NdTm3S6 in P21/m, one neodymium and one sulfur atom with their lattice sites swapped, charge: 0
functional: ML-r²SCAN+rVV10
ΔE for site exchange of a nearby atom pair: 6.8 eV

Pt2Ga2Ge in P4/n, one gallium and one germanium atom with their lattice sites swapped, charge: 0
functional: ML-r2SCAN
ΔE for site exchange of a nearby atom pair: 0.2 eV